RuPoI6 in P-31c / ML-HSE06+D3 / predicted bandgap energy: 1.74 eV
RbV3O8 in Ia-3 / ML-HSE06 / predicted bandgap energy: 3.43 eV